{"compound": "Al5NbHf6", "space_group": "Cmmm", "method": "ML-r2SCAN", "rigidity modulus [GPa]": 54}
{"compound": "Pt7IrCo7Mn", "space_group": "P-3m1", "method": "ML-r2SCAN", "rigidity modulus [GPa]": 98}
{"compound": "Mo4TaMg3N12", "space_group": "P-4m2", "method": "ML-r2SCAN", "rigidity modulus [GPa]": 85}
{"compound": "Pa2NiGe3Pb2O14", "space_group": "Fmm2", "method": "ML-r2SCAN", "rigidity modulus [GPa]": 57}